amorphous Si89Ta11 oxynitride with 29% N | ML-r²SCAN (remark: a learned potential made the glass) | estimated Eg (with band tails): 2.5 eV
amorphous germanium scandium oxide (Ge0.81Sc0.19O1.905) | ML-r²SCAN (remark: a learned potential made the glass) | estimated Eg (with band tails): 3.6 eV
a-Te-As-Ga (31 at.% As and 7 at.% Ga, balance Te) | ML-r²SCAN+D3 (remark: a learned potential made the glass) | estimated band gap Eg excluding band-tail states: 1.0 eV
amorphous Ge30Sb9Se61 | ML-r²SCAN+D3 (remark: a learned potential made the glass) | estimated band gap Eg excluding band-tail states: 1.6 eV
amorphous S75Al25 oxynitride with 37% N | ML-r²SCAN (remark: a learned potential made the glass) | estimated Eg (with band tails): 3.1 eV
a-SiAlON (30.8 at.% Si, 7.7 at.% Al, 38.1 at.% O and 23.4 at.% N) | ML-HSE (remark: a learned potential made the glass) | estimated Eg (with band tails): 4.7 eV
a-S-Ge-Ga-Si (40 at.% Ge, 13 at.% Ga and 3 at.% Si, balance S) | ML-HSE (remark: a learned potential made the glass) | estimated band gap Eg excluding band-tail states: 2.0 eV
a-As-S-Ge-Se (29 at.% S, 20 at.% Ge and 3 at.% Se, balance As) | ML-HSE (remark: a learned potential made the glass) | estimated band gap Eg excluding band-tail states: 1.9 eV
amorphous tantalum titanium silicon oxide (Ti/(Ta+Ti+Si) = 0.29, Si/(Ta+Ti+Si) = 0.13) | ML-r²SCAN (remark: a learned potential made the glass) | estimated Eg (with band tails): 3.3 eV
a-Se-Te-Sb-Ga (19 at.% Te, 12 at.% Sb and 8 at.% Ga, balance Se) | ML-HSE (remark: a learned potential made the glass) | estimated band gap Eg excluding band-tail states: 1.4 eV
amorphous aluminum silicon strontium oxide (Si/(Al+Si+Sr) = 0.29, Sr/(Al+Si+Sr) = 0.21) | ML-HSE (remark: a learned potential made the glass) | estimated Eg (with band tails): 5.3 eV
a-Se-Te-Ga-Si (21 at.% Te, 10 at.% Ga and 6 at.% Si, balance Se) | ML-r²SCAN+D3 (remark: a learned potential made the glass) | estimated band gap Eg excluding band-tail states: 1.2 eV